Machine-learning estimates, not calculations

Crystal	Functional	Remark	W_sep [J/m²]
P41212 Ti5Si4(100) on Cmcm CaSO4(001)	ML-predicted r2SCAN+rVV10	this method failed a lab check: work of separation	0.8
BaHfN2(001) (P4/nmm) with an Ag3PO4(110) (P-43n) overlayer	ML-predicted r2SCAN+rVV10	-	1.5
Ba(110) on VN(110)	ML-predicted r2SCAN+rVV10	this method has passed no lab check, and failed one on pairs that react	2.3
Sr3SnO(110) (Pm-3m) with a Sc3InN(110) (Pm-3m) overlayer	ML-predicted r2SCAN+rVV10	-	1.3
ZrSi(010) (Cmcm) with a NbTe2(10-1) (C2/m) overlayer	ML-predicted r2SCAN+rVV10	-	1
BiInO3(100) (Pna21) with an Al(110) (Fm-3m) overlayer	ML-predicted r2SCAN+rVV10	this method failed a lab check: work of separation	1.8
P6222 TaGe2(10-10) on P-1 Te3SeO8(001)	ML-predicted r2SCAN+rVV10	this method failed a lab check: work of separation	1.3
Pt2Si3(0001) (P63/mmc) with a CoSi2(111) (Fm-3m) overlayer	ML-predicted r2SCAN+rVV10	-	3.3